Surrogate-model predictions

[surrogate r2SCAN+rVV10] P6/mmm LaCu2(0001) on P-3m1 HfS2(0001) (remark: this method failed a lab check: work of separation): separation work = 1.61 J/m²
[surrogate r2SCAN+rVV10] zinc-blende BN (110) covered by Ni3Si (110) (remark: this method failed a lab check: work of separation): separation work = 2.66 J/m²
[surrogate r2SCAN+rVV10] SrZnF4 (001) covered by HoHg (110) (remark: this method failed a lab check: work of separation): separation work = 1.49 J/m²
[surrogate r2SCAN+rVV10] Pm-3m ScAl3(100) on Fm-3m NdS(100): separation work = 1.75 J/m²
[surrogate r2SCAN+rVV10] MgCN2 (01-12) covered by CuSe2 (001) (remark: this method failed a lab check: work of separation): separation work = 0.41 J/m²
[surrogate r2SCAN+rVV10] CaO (100) covered by ZrB12 (100) (remark: this method failed a lab check: work of separation): separation work = 1.28 J/m²
[surrogate r2SCAN+rVV10] Sr3BiN (100) covered by LaBO3 (101): separation work = 1.18 J/m²
[surrogate r2SCAN+rVV10] RbTmS2 (10-11) covered by K2PtCl4 (111): separation work = 0.55 J/m²
[surrogate r2SCAN+rVV10] Sr3P2O8 (0001) covered by Pt (100) (remark: this method failed a lab check: work of separation): separation work = 0.65 J/m²
[surrogate r2SCAN+rVV10] Al-terminated LiAlO2 (101) (γ-LiAlO2 structure)/CuPd (110) interface (remark: this method failed a lab check: a work of adhesion's change between two substrates): ideal work of separation (W_sep) = 1.41 J/m²
[surrogate r2SCAN+rVV10] TaTe4 (100) covered by Re (0001): separation work = 1.32 J/m²
[surrogate r2SCAN+rVV10] CuPd(110) on WO2(111) (tugarinovite structure) (remark: this method has passed no lab check, and failed one on pairs that react): ideal work of separation (W_sep) = 1.9 J/m²
[surrogate r2SCAN+rVV10] SnO (001) (litharge structure)/Ca (111) interface (remark: this method failed a lab check: a work of adhesion's change between two substrates): ideal work of separation (W_sep) = 0.61 J/m²
[surrogate r2SCAN+rVV10] Cu2SiS3 (010) covered by cubic CdSe (110): separation work = 0.34 J/m²
[surrogate r2SCAN+rVV10] Nb2O5 (100) covered by BaCu2O2 (100): separation work = 1.5 J/m²
[surrogate r2SCAN+rVV10] Ti2GaN (0001) covered by Th (111): separation work = 3.22 J/m²
[surrogate r2SCAN+rVV10] AlInAs2 (100) [zincblende (110)] covered by MgO (100): separation work = 0.55 J/m²
[surrogate r2SCAN+rVV10] NiGe (011) (MnP structure)/Co (0001) interface (remark: this method has passed no lab check, and failed one on pairs that react): ideal work of separation (W_sep) = 2.96 J/m²
[surrogate r2SCAN+rVV10] YbIn (100) covered by Ta2N (0001): separation work = 3.3 J/m²
[surrogate r2SCAN+rVV10] LaB6 (111) covered by Ti (10-11): separation work = 3.9 J/m²
[surrogate r2SCAN+rVV10] CaP (10-10) covered by SnO (001): separation work = 0.58 J/m²
[surrogate r2SCAN+rVV10] Pm-3m TbZn(100) on Fd-3m ZrW2(100): separation work = 3.89 J/m²
[surrogate r2SCAN+rVV10] ThNi2 (10-11) covered by Pt2Ge3 (100): separation work = 2.87 J/m²
[surrogate r2SCAN+rVV10] BaNiF6 (11-20) covered by NbRu (111) (remark: this method failed a lab check: work of separation): separation work = 3.58 J/m²